Machine-learning estimates, not calculations

{"formula": "L12-ordered CuAu3(100)/cubic MnO(100) interface", "xc": "ML-estimated r²SCAN+rVV10", "remark": "this method failed a lab check: work of separation", "work of separation [J/m²]": 1.28}
{"formula": "orthorhombic CoB(210)/β-Co(100) interface", "xc": "ML-estimated r²SCAN+rVV10", "work of separation [J/m²]": 4.18}
{"formula": "P6/mmm NbB2(0001) on Pnma MoGe2(001)", "xc": "ML-estimated r²SCAN+rVV10", "work of separation [J/m²]": 4.45}
{"formula": "tetragonal Mo3B2(201)/rhombohedral double perovskite Ba2BiSbO6(11-20) interface", "xc": "ML-estimated r²SCAN+rVV10", "remark": "this method failed a lab check: work of separation", "work of separation [J/m²]": 2.14}
{"formula": "P63/mmc Zn(0001) on C2/m Ti8Se3(001)", "xc": "ML-estimated r²SCAN+rVV10", "work of separation [J/m²]": 2.12}
{"formula": "tetragonal Zr2Si(101)/Fe2P-type Pd2Si(10-10) interface", "xc": "ML-estimated r²SCAN+rVV10", "work of separation [J/m²]": 3.76}
{"formula": "D88 Ti5Si3(10-10)/rhombohedral BaSnF6(01-12) interface", "xc": "ML-estimated r²SCAN+rVV10", "remark": "this method failed a lab check: work of separation", "work of separation [J/m²]": 3.68}
{"formula": "hexagonal BaAg5(10-10)/tetragonal CuAu(101) interface", "xc": "ML-estimated r²SCAN+rVV10", "work of separation [J/m²]": 2.03}
{"formula": "trigonal HfS2(0001)/rhombohedral Bi2GeTe4(0001) interface", "xc": "ML-estimated r²SCAN+rVV10", "work of separation [J/m²]": 0.22}
{"formula": "B2 PrCd(100)/orthorhombic MoGe2(100) interface", "xc": "ML-estimated r²SCAN+rVV10", "work of separation [J/m²]": 3.02}
{"formula": "bcc Cs(110)/spinel ZnRh2O4(110) interface", "xc": "ML-estimated r²SCAN+rVV10", "remark": "this method failed a lab check: work of separation", "work of separation [J/m²]": 1.64}
{"formula": "t-ZrO2(101)/orthorhombic ZnGeN2(100) interface", "xc": "ML-estimated r²SCAN+rVV10", "work of separation [J/m²]": 1.86}
{"formula": "hexagonal TaSi2(10-11)/orthorhombic P(010) interface", "xc": "ML-estimated r²SCAN+rVV10", "remark": "this method failed a lab check: work of separation", "work of separation [J/m²]": 1.52}
{"formula": "bct In(110)/cubic MgSe(100) interface", "xc": "ML-estimated r²SCAN+rVV10", "remark": "this method failed a lab check: work of separation", "work of separation [J/m²]": 0.43}
{"formula": "Fd-3m Si(111) on Cccm SrGa2Te4(110)", "xc": "ML-estimated r²SCAN+rVV10", "work of separation [J/m²]": 1.55}
{"formula": "I4/mmm Mn2Au(001) on Fm-3m NaCl(100)", "xc": "ML-estimated r²SCAN+rVV10", "remark": "this method failed a lab check: work of separation", "work of separation [J/m²]": 0.42}